Learned estimates of DFT results for possibly hypothetical materials.

Calculations on Ga2MgZn (P4/mmm) with ML-r²SCAN yield a plasma frequency of 9.91 eV.
Calculations on Co3Rh4Ru (Pmmm) with ML-r²SCAN yield a plasma frequency of 5.15 eV.
Calculations on Ag2MgRu8 (C2/m) with ML-r²SCAN yield a plasma frequency of 3.60 eV.
With ML-r²SCAN, we obtain for Au5CuPd (Cmmm) a plasma frequency of 6.83 eV.